# ML estimates for known or invented materials

Formula & Method & Remark & Mass density [g/cc] \\
\hline
a-Ge0.16Sb0.07Se0.77 & ML-r2SCAN+rVV10 & a learned potential made the glass & 4.4 \\